Estimates for ideal, clean interfaces

We ran estimated r2SCAN+rVV10 on RuAl(110) on WO3(010) (monoclinic tungsten trioxide structure) (remark: this method failed a lab check: a work of adhesion's change between two substrates) and found that its separation work is 1.17 J m⁻².
We ran estimated r2SCAN+rVV10 on P21/c MoO2(10-1) on P-3m1 PtSe2(0001) and found that its ideal work of separation (W_sep) is 0.27 J m⁻².
We ran estimated r2SCAN+rVV10 on P6₃/mmc Zr₃Al₃C₅ (0001) deposited on P4/mmm TaRu (110) and found that its ideal work of separation (W_sep) is 3.47 J m⁻².
When P6₃/mmc WSe₂ (0001) deposited on I4̄2m Cu₂HgSiTe₄ (001) is calculated with estimated r2SCAN+rVV10, the ideal work of separation (W_sep) is 0.28 J m⁻².
We ran estimated r2SCAN+rVV10 on the bixbyite-type Sc₂O₃ (110)/RuAl (110) interface (remark: this method failed a lab check: a work of adhesion's change between two substrates) and found that its separation work is 1.36 J m⁻².
We ran estimated r2SCAN+rVV10 on I4/mcm W₅Si₃ (100) deposited on I4₁/amd Mo₂N (001) and found that its ideal work of separation (W_sep) is 2.85 J m⁻².
We ran estimated r2SCAN+rVV10 on I4̄2m NiSi₃P₄ (102) deposited on P2₁/c Sr₂B₂O₅ (101) and found that its ideal work of separation (W_sep) is 0.52 J m⁻².
When C2/m NbTe2(20-1) on P63/mmc Zr(0001) is calculated with estimated r2SCAN+rVV10, the ideal work of separation (W_sep) is 2.12 J m⁻².